Machine-learning estimates, not calculations

Crystal, Space group, Case, Method, Result
monoclinic HfO2, P21/c, Fe on Hf's site next to interstitial H, estimated HSE06 hybrid DFT, binding energy (positive if they attract) (between neutral defects) 4.89 eV
InP, -, Ca-Fe pair (Ca_{In}–Fe_{In}), ML-predicted HSE06 hybrid DFT, binding energy (positive if they attract) (Ca_In(-1) + Fe_In(0) → Ca_In–Fe_In(-1)) 0.1 eV
4H-SiC, P63mc, Mg on Si's site next to interstitial Cl, estimated HSE06 hybrid DFT, binding energy (positive if they attract) (between neutral defects) 4.06 eV
cubic Y2O3, Ia-3, interstitial Cu next to interstitial H, surrogate HSE06 hybrid DFT, binding energy (positive if they attract) (Cu_i(+1) + H_i(+1) → Cu_i–H_i(+2)) -0.08 eV